Ni₄Zn₃Cu (R3̄m) was studied in ML-r2SCAN, where its elastic constant (C44) equals 62.0 GPa.